Task: estimate the ML-r2SCAN+rVV10 result for the Os(0001)/MgGa2O4(001) interface (remark: this method failed a lab check).
Answer: interfacial cleavage energy 1.08 J m-2

Q: What does ML-r2SCAN give for Ga2Sr2O5 (space group #62)?
A: The low-frequency dielectric constant is 12.0.

Q: What does ML-r2SCAN give for Nb3Al2Ga10Ag17 (space group #123)?
A: The predicted band gap Eg is 0.00 eV.

Q: What does ML-r2SCAN+U give for the (001) face of BaCoTeO6 (space group #5) (from the bulk band edges)?
A: The ionization energy is 3.79 eV.

Q: What does ML-r2SCAN+rVV10 give for amorphous La44Hf34Sc22 oxide (remark: a learned potential made the glass)?
A: The energy of formation ΔEf is -3.77 eV/atom.

Q: What does ML-r2SCAN+rVV10 with HSE06 band edges give for I4/mmm OsAl2(101) covered by P63/mmc Li3As(10-10)?
A: The VBO (Li3As − OsAl2) is -0.90 eV.

Q: What does ML-r2SCAN+rVV10 give for a-Ge0.11Te0.43Se0.46 (remark: a learned potential made the glass)?
A: The energy of formation ΔEf is 0.01 eV/atom.

Q: What does ML-HSE06 give for the (11-1) face of PbSi2O6 (space group #15) (from the bulk band edges)?
A: The ionization energy is 9.15 eV.